Machine-learning estimates, not calculations

cubic Ba3SnO(100)/tetragonal MoO2(001) was studied in ML-estimated r²SCAN+rVV10, where its interfacial work of separation equals 1.7 J m⁻².

Ag(111) on CdF2(110) (fluorite structure) was studied in ML-estimated r²SCAN+rVV10 (remark: this method failed a lab check: a work of adhesion's change between two substrates), where its interfacial work of separation equals 0.9 J m⁻².

Within ML-estimated r²SCAN+rVV10, orthorhombic TlAgTe(001)/rhombohedral RbSmSe2(10-14) is found to have an interfacial work of separation of 0.6 J m⁻².

Within ML-estimated r²SCAN+rVV10, Fm-3m Pt(111) on R-3m CuAlO2(01-12) (remark: this method failed a lab check: work of separation) is found to have an interfacial work of separation of 1.4 J m⁻².

Within ML-estimated r²SCAN+rVV10, orthorhombic Ti6Ge5(110)/hexagonal ZrNi3(0001) is found to have an interfacial work of separation of 3.8 J m⁻².

Within ML-estimated r²SCAN+rVV10, hcp Os(10-10)/cubic PbSe(100) (remark: this method failed a lab check: work of separation) is found to have an interfacial work of separation of 2.2 J m⁻².

Within ML-estimated r²SCAN+rVV10, rhombohedral AlF3(01-12)/orthorhombic SrSnO3(001) is found to have an interfacial work of separation of 1.6 J m⁻².

Within ML-estimated r²SCAN+rVV10, Pm-3m Ni3Si(110) on Fd-3m LiGa(111) is found to have an interfacial work of separation of 2.7 J m⁻².

Pm-3m TmAu(100) on P63/mmc NiAs(10-10) was studied in ML-estimated r²SCAN+rVV10, where its interfacial work of separation equals 2.9 J m⁻².

Within ML-estimated r²SCAN+rVV10, Pm-3m PaIr3(100) on Fm-3m Cu(111) is found to have an interfacial work of separation of 3.8 J m⁻².

cubic FeNi3(111)/tetragonal PbTiO3(100) was studied in ML-estimated r²SCAN+rVV10 (remark: this method failed a lab check: work of separation), where its interfacial work of separation equals 1.7 J m⁻².

P63/mmc Ti3Al(10-10) on Fdd2 Y3Ge5(010) was studied in ML-estimated r²SCAN+rVV10, where its interfacial work of separation equals 2.7 J m⁻².

Within ML-estimated r²SCAN+rVV10, orthorhombic SrHfO3(010)/tetragonal ZnGa2Se4(001) is found to have an interfacial work of separation of 1.3 J m⁻².

R-3m Bi(0001) on Fd-3m Si(111) was studied in ML-estimated r²SCAN+rVV10 (remark: this method failed a lab check: work of separation), where its interfacial work of separation equals 1.1 J m⁻².

Within ML-estimated r²SCAN+rVV10, NaCl-type LaBi(100)/cubic ScPt(110) is found to have an interfacial work of separation of 1.6 J m⁻².

Within ML-estimated r²SCAN+rVV10, tetragonal Hf2Si(211)/fcc Cu(110) is found to have an interfacial work of separation of 3.5 J m⁻².